Estimated by a model fitted to DFT

the tetragonal Pd4Se(100)/orthorhombic TlI(010) interface was studied in estimated r2SCAN+rVV10 (remark: this method failed a lab check: work of separation), where its separation work equals 1.27 J m⁻². the tetragonal Pd4S(100)/hexagonal Nb3Te4(10-10) interface was studied in estimated r2SCAN+rVV10, where its separation work equals 1.98 J m⁻². the bcc Cr(111)/hexagonal ScB2(0001) interface was studied in estimated r2SCAN+rVV10, where its separation work equals 5.56 J m⁻². Fd-3m LaNi2(111) on R-3m Bi2Te3(0001) was studied in estimated r2SCAN+rVV10 (remark: this method failed a lab check: work of separation), where its separation work equals 1.58 J m⁻². P4/mmm FePd(001) on P63/mmc Mg(10-10) was studied in estimated r2SCAN+rVV10, where its separation work equals 2.78 J m⁻². the anti-ThCr2Si2-type La2BiO2(103)/fcc Co(111) interface was studied in estimated r2SCAN+rVV10, where its separation work equals 1.77 J m⁻². Within estimated r2SCAN+rVV10, Fm-3m PmPo(100) on P63/mmc AlTi4N3(0001) is found to have a separation work of 2.36 J m⁻². the cubic NiMnSb(111)/orthorhombic Mo2C(101) interface was studied in estimated r2SCAN+rVV10, where its separation work equals 3.98 J m⁻².